Rough figures, taken from calculations and perturbed at random

approximate hybrid DFT (HSE06) gives a carbon–fluorine defect pair (C_O–F_O) in baddeleyite-type HfO2 (remark: C_O–F_O(+7) has rearranged away from the named sites; C_O–F_O(+7) may not be converged; the host may rearrange around C_O(+6); C_O(+6) may not be converged) an E_bind (energy released on pairing) for C_O⁺⁶ + F_O⁺¹ → (C_O-F_O)⁺⁷ of -1.34 eV.
approximate hybrid DFT (HSE06) predicts that an oxygen–oxygen defect pair (O_N–O_N) in 2H-AlN has an E_bind (energy released on pairing) for O_N⁺¹ + O_N⁺¹ → (O_N-O_N)⁺² of -1.11 eV.
approximate hybrid DFT (HSE06) predicts that an aluminum–gallium defect pair (Al_Ge–Ga_Ge) in argutite (GeO2) has an E_bind (energy released on pairing) for neutral defects of -0.16 eV.
approximate hybrid DFT (HSE06) predicts that Ge on In's site next to Zn on In's site in bixbyite In2O3 in Ia-3 has an E_bind (energy released on pairing) for Ge_In⁺¹ + Zn_In⁻¹ → (Ge_In-Zn_In)⁰ of 0.83 eV.
approximate hybrid DFT (HSE06) predicts that a molybdenum–oxygen defect pair (Mo_W–O_Se) in 2H-WSe2 in P6_3/mmc has an E_bind (energy released on pairing) for neutral defects of 0.09 eV.
approximate hybrid DFT (HSE06) predicts that a lanthanum–lanthanum defect pair (La_Hf–La_Hf) in hafnon (HfSiO4) has an E_bind (energy released on pairing) for Fermi level at the conduction band minimum of 0.08 eV.
approximate hybrid DFT (HSE06) gives an aluminum–copper defect pair (Al_Zn–Cu_Zn) in wurtzite ZnO in P6_3mc an E_bind (energy released on pairing) for Al_Zn⁺¹ + Cu_Zn⁰ → (Al_Zn-Cu_Zn)⁺¹ of 0.54 eV.
approximate hybrid DFT (HSE06) gives a carbon–oxygen defect pair (C_Si–O_i) in beta-Si3N4 (remark: some electrons of C_Si–O_i(-6) may be the host's own; C_Si–O_i(-6) may not be converged; C_Si–O_i can rearrange into a lower defect; C_Si(-4) can rearrange into a lower defect; some electrons of C_Si(-4) may be the host's own; C_Si(-4) may not be converged; the host may rearrange around O_i(-2)) an E_bind (energy released on pairing) for C_Si⁻⁴ + O_i⁻² → (C_Si-O_i)⁻⁶ of -1.67 eV.